Estimated by a model fitted to DFT

tetragonal InPS₄ (100) grown on tetragonal GeO₂ (100); ML-estimated r2SCAN+rVV10; work of separation: 0.2 J/m²